Estimates for ideal, clean interfaces

At the estimated r2SCAN+rVV10 level, Pbam Bi2Al4O9(100) on P-43m Cu3NbSe4(110) shows an interfacial work of separation of 1.25 J/m2.
At the estimated r2SCAN+rVV10 level, LaRh(010) [Cmcm] on top of ZnS(10-10) [P63mc] [4H polytype] (remark: this method failed a lab check: work of separation) shows an interfacial work of separation of 1.42 J/m2.
According to estimated r2SCAN+rVV10, Ti(10-10) [P63/mmc] on top of ScAuSn(100) [F-43m] (remark: this method failed a lab check: work of separation) has an interfacial work of separation of 3.25 J/m2.
At the estimated r2SCAN+rVV10 level, TbHg(111) [Pm-3m] on top of MoTe2(0001) [P63/mmc] (remark: this method failed a lab check: work of separation) shows an interfacial work of separation of 1.28 J/m2.
At the estimated r2SCAN+rVV10 level, CuZn(110) in contact with BaO-ended cubic perovskite-structured BaZrO3(001) (remark: this method failed a lab check: a work of adhesion's change between two substrates) shows an interfacial work of separation of 0.81 J/m2.
At the estimated r2SCAN+rVV10 level, Cr(110) in contact with molybdenum disilicide-structured WSi2(101) (remark: this method has passed no lab check, and failed one on pairs that react) shows an interfacial work of separation of 4.06 J/m2.
At the estimated r2SCAN+rVV10 level, Hf2Te(001) [C2/m] on top of MnGa(001) [P4/mmm] shows an interfacial work of separation of 2.03 J/m2.
At the estimated r2SCAN+rVV10 level, Ta2C(01-11) [P-3m1] on top of ZrRh3(110) [Pm-3m] shows an interfacial work of separation of 4.94 J/m2.
According to estimated r2SCAN+rVV10, ZnTe(110) [F-43m] on top of SrZnO2(001) [Pnma] has an interfacial work of separation of 1.17 J/m2.
According to estimated r2SCAN+rVV10, Ti3AlN(110) [Pm-3m] on top of Mo3Te4(01-12) [R-3] has an interfacial work of separation of 2.33 J/m2.
According to estimated r2SCAN+rVV10, Hf5Te4(100) [I4/m] on top of NaHoS2(0001) [R-3m] (remark: this method failed a lab check: work of separation) has an interfacial work of separation of 0.29 J/m2.
According to estimated r2SCAN+rVV10, Sc3InN(100) [Pm-3m] on top of MoC(10-10) [P-6m2] has an interfacial work of separation of 4.04 J/m2.